Estimates, from a fitted model

Columns: ML-estimated static dielectric constant; ML-estimated electronic dielectric constant
Rb2Fe3S4 = 10.9 5.4
Ba1.92Sr0.08Ce0.018HoNbO6.04 = 39.8 4.44
LiNd(CO3)2 (Pmc21, no. 26) = 9.5 2.96
Sr2CoSO6 = 10.7 3.19
Gd2Se3O9 = 10.0 3.62
Zn2Si = 20.3 15.8
K2Mg(WO3)2 (R-3m, no. 166) = 11.4 5.2
GePbSO6 = 24.7 3.73
YAs2 = 20.5 15.5
ErAlO3 = 15.6 3.69
MgNbZnO4 = 13.1 4.04
WRh2O6 = 18.1 8.3
YGeTaO6 = 18.8 4.14
ZnGe(TiO3)3 (P-6c2, no. 188) = 17.9 4.48
BaClBr = 8.0 3.22
BaPBr = 10.7 5.3